Please note that all values here are machine-learned estimates of the indicated method's results, not actual calculations or measurements. Some random noise has been added.

Turning to Hf on Si's site next to interstitial Sc in zinc-blende SiGe (F-43m, an ordered alloy), the ML-predicted HSE06 hybrid DFT binding energy (positive if they attract) (between neutral defects) amounts to 1.9 eV.
If ML-predicted HSE06 hybrid DFT is used for a tellurium–cadmium defect pair (Te_O–Cd_Ga) in IGZO (InGaZnO4) (P2/m, an ordered alloy), the resulting E_bind (neutral defects, isolated defects minus complex) is 1.1 eV.
In ML-predicted r2SCAN meta-GGA, the segregation energy associated with Se at a site normally held by Ge at the interface that Ge(110) forms with Ni₂Ge (remark: an idealized interface) is about -1.9 eV.
This section concerns an interface holding Mg at an areal density of 10.5 nm^-2 between Nb(110) and SrO-terminated SrTiO₃(001) (remark: not checked against measurements), whose relaxed separation work (lower of the values for leaving the impurity on the film or on the substrate) in ML-predicted r2SCAN meta-GGA is about 0.69 J/m^2.
For reference, the ML-predicted HSE06 hybrid DFT overall binding energy for the dopant-decorated vacancy N2SiV in diamond-cubic Ge (Fd-3m) (remark: all defects neutral) is 3.1 eV.
Applied to the gold–strontium complex (Au(Al)–Sr(Al)) in rhombohedral LaAlO₃ (R3̄c), ML-predicted HSE06 hybrid DFT gives the E_b (positive = bound) for neutral pair from neutral constituents as 0.9 eV.
Q: What is the ML-predicted r2SCAN meta-GGA relaxed work of separation (cost per unit area of detaching the film, with the impurity on the more favourable face) for the Cu(111)-on-Mo₂N(001) interface carrying an amount of B equivalent to 0.20 ML (remark: not checked against measurements)? A: 2.6 J/m^2.
The short answer is that the ML-predicted r2SCAN meta-GGA segregation energy (dopant energy at the best interface site minus that inside the semiconductor) for substitutional Al where a-La₀.₉Ga₀.₁O₁.₅ meets SiGe(100) (remark: an idealized interface; a learned potential made the glass) is about -0.44 eV.
Here the segregation energy for an interstitial Fe atom at the interface of TiRu on Si(100) (remark: an idealized interface) is given by ML-predicted r2SCAN meta-GGA as -2.08 eV.
For a film of TiN(001) on OsO₂(110) with 5.0e14 atoms/cm² of N at the interface (remark: this method has passed no lab check, and failed one on pairs that react), the impurity-modified work of separation at the ML-predicted r2SCAN+rVV10 level of theory is about 2.76 J/m^2.
